These calculated values have been blurred a little, so none is exact

At the approximate HSE level, F on O's site next to Sn on Si's site in α-quartz SiO2 (P3221) (remark: the host may rearrange around F_O(0)) shows a binding energy (positive if they attract) (F_O(0) + Sn_Si(0) → F_O–Sn_Si(0)) of 2.26 eV.
At the approximate HSE level, the Nb<sub>Sn</sub>–Sb<sub>Sn</sub> complex in rutile tin dioxide (P4<sub>2</sub>/mnm, no. 136) shows a binding energy (positive if they attract) (Nb_Sn(+1) + Sb_Sn(+1) + e⁻ → Nb_Sn–Sb_Sn(+1)) of -0.46 eV.
At the approximate HSE level, the V<sub>Zn</sub>–V<sub>Zn</sub> complex in sphalerite zinc selenide (remark: v_Zn–v_Zn(0) can rearrange into a lower defect; the host may rearrange around v_Zn–v_Zn(0); v_Zn–v_Zn can rearrange into a lower defect) shows a binding energy (positive if they attract) (between neutral defects) of 1.51 eV.
At the approximate HSE level, Ge on Si's site next to Ti on Si's site in 4H-SiC (P63mc) shows a binding energy (positive if they attract) (Fermi level at the conduction band's bottom) of 0.25 eV.
At the approximate HSE level, the Hf<sub>Al</sub>–O<sub>N</sub> complex in 2H-aluminum nitride shows a binding energy (positive if they attract) (Hf_Al(-1) + O_N(-1) → Hf_Al–O_N(-2)) of 1.41 eV.
According to approximate HSE, the Ca<sub>Hf</sub>–In<sub>Hf</sub> complex in monoclinic hafnium oxide (remark: the host may rearrange around Ca_Hf–In_Hf(0); the host may rearrange around Ca_Hf(0)) has a binding energy (positive if they attract) (between neutral defects) of 1.06 eV.
At the approximate HSE level, F on O's site next to Ga on Al's site in θ-Al2O3 (C2/m) shows a transition level above valence band (+1/-1) of 4.82 eV.
According to approximate HSE, a vacancy of Si next to a vacancy of Si in diamond cubic Si (Fd-3m) has a binding energy (positive if they attract) (v_Si(0) + v_Si(+1) → v_Si–v_Si(+1)) of 2.55 eV.